Values estimated by a neural network for known or invented materials.

Ta2O5-SnO2-HfO2 glass (40.9 mol% SnO2 and 13.1 mol% HfO2, balance Ta2O5) was studied in ML-r2SCAN+rVV10 (remark: a learned potential made the glass), where its Young's modulus equals 105 GPa.
Within ML-r2SCAN+rVV10, Al2O3-SiO2-B2O3 glass (31.9 mol% SiO2 and 15.1 mol% B2O3, balance Al2O3) (remark: a learned potential made the glass) is found to have a Young's modulus of 109 GPa.
Ni48Fe30B14Ga8 glass was studied in ML-r2SCAN meta-GGA (remark: a learned potential made the glass; the modulus is about 15% above a fully relaxed glass's), where its Young's modulus equals 133 GPa.
Within ML-r2SCAN+rVV10, Al2O3-ZrO2 glass (48.1 mol% Al2O3, balance ZrO2) (remark: a learned potential made the glass) is found to have a Young's modulus of 149 GPa.
Ir0.25Te0.75 glass was studied in ML-r2SCAN meta-GGA (remark: a learned potential made the glass; the modulus is about 15% above a fully relaxed glass's), where its Young's modulus equals 32.9 GPa.
Within ML-r2SCAN+rVV10, Ta2O5-HfO2-TiO2 glass (31.6 mol% Ta2O5 and 26.3 mol% TiO2, balance HfO2) (remark: a learned potential made the glass) is found to have a Young's modulus of 111 GPa.
Within ML-r2SCAN+rVV10, La2O3-ZrO2-HfO2 glass (36.1 mol% La2O3 and 15 mol% HfO2, balance ZrO2) (remark: a learned potential made the glass) is found to have a Young's modulus of 102 GPa.
SiO2-B2O3-Al2O3 glass (22.1 mol% B2O3 and 20.7 mol% Al2O3, balance SiO2) was studied in ML-r2SCAN+rVV10 (remark: a learned potential made the glass), where its Young's modulus equals 61 GPa.
amorphous Si83B17 oxynitride with 11% N was studied in ML-r2SCAN+rVV10 (remark: a learned potential made the glass), where its Young's modulus equals 70 GPa.
Within ML-r2SCAN+rVV10, Ge63N33O4 glass (density 2.326 g/cm³) (remark: a learned potential made the glass) is found to have a Young's modulus of 113 GPa.
TeO2-Ga2O3-MgO-Ta2O5 glass (33.9 mol% MgO, 17 mol% Ga2O3 and 4.2 mol% Ta2O5, balance TeO2) was studied in ML-r2SCAN+rVV10 (remark: a learned potential made the glass), where its Young's modulus equals 73 GPa.
Within ML-r2SCAN+rVV10, amorphous As14Hf86 (remark: a learned potential made the glass) is found to have a Young's modulus of 106 GPa.
N68B28C4 glass (density 3.114 g/cm³) was studied in ML-r2SCAN+rVV10 (remark: a learned potential made the glass), where its Young's modulus equals 561 GPa.
Within ML-r2SCAN+rVV10, La2O3-Sc2O3-HfO2 glass (37.9 mol% La2O3 and 23.4 mol% Sc2O3, balance HfO2) (remark: a learned potential made the glass) is found to have a Young's modulus of 105 GPa.
Al0.91B0.09O1.5 glass was studied in ML-r2SCAN+rVV10 (remark: a learned potential made the glass), where its Young's modulus equals 156 GPa.
Within ML-r2SCAN+rVV10, S38Ge34As18Si10 glass (remark: a learned potential made the glass) is found to have a Young's modulus of 34.0 GPa.
Si0.56Hf0.44O1.29N0.48 glass was studied in ML-r2SCAN+rVV10 (remark: a learned potential made the glass), where its Young's modulus equals 124 GPa.
Within ML-r2SCAN+rVV10, amorphous As25Sb46Te29 (remark: a learned potential made the glass) is found to have a Young's modulus of 26.6 GPa.
Within ML-r2SCAN+rVV10, Te52Zr31Cr17 glass (remark: a learned potential made the glass) is found to have a Young's modulus of 43.6 GPa.
Within ML-r2SCAN+rVV10, Se53As33Ge14 glass (remark: a learned potential made the glass) is found to have a Young's modulus of 16.6 GPa.
amorphous Si50Ba36Y14 oxynitride with 45% N was studied in ML-r2SCAN+rVV10 (remark: a learned potential made the glass), where its Young's modulus equals 76 GPa.
Te44P28Ge15Si13 glass was studied in ML-r2SCAN+rVV10 (remark: a learned potential made the glass), where its Young's modulus equals 25.3 GPa.
Within ML-r2SCAN+rVV10, amorphous Ge11As80Te9 (remark: a learned potential made the glass) is found to have a Young's modulus of 30.2 GPa.
Hf0.83Al0.17O0.94N0.65 glass was studied in ML-r2SCAN+rVV10 (remark: a learned potential made the glass), where its Young's modulus equals 166 GPa.
Within ML-r2SCAN+rVV10, Se48As23In23Te6 glass (remark: a learned potential made the glass) is found to have a Young's modulus of 26.1 GPa.
amorphous Y19Se81 was studied in ML-r2SCAN+rVV10 (remark: a learned potential made the glass), where its Young's modulus equals 22.6 GPa.
amorphous Ge3Se86S11 was studied in ML-r2SCAN+rVV10 (remark: a learned potential made the glass), where its Young's modulus equals 11.3 GPa.
SiO2-doped Al2O3 glass (9.5 mol% SiO2) was studied in ML-r2SCAN+rVV10 (remark: a learned potential made the glass), where its Young's modulus equals 159 GPa.
Within ML-r2SCAN+rVV10, amorphous Y67P33 oxide (remark: a learned potential made the glass) is found to have a Young's modulus of 91 GPa.
Within ML-r2SCAN+rVV10, Bi2O3/Ta2O5-doped ZrO2 glass (16.3 mol% Bi2O3 and 4.2 mol% Ta2O5) (remark: a learned potential made the glass) is found to have a Young's modulus of 103 GPa.
Within ML-r2SCAN meta-GGA, Si77Fe12Hf11 glass (remark: a learned potential made the glass; the modulus is about 15% above a fully relaxed glass's) is found to have a Young's modulus of 121 GPa.
Within ML-r2SCAN+rVV10, amorphous Fe62Si38 oxide (remark: a learned potential made the glass) is found to have a Young's modulus of 73 GPa.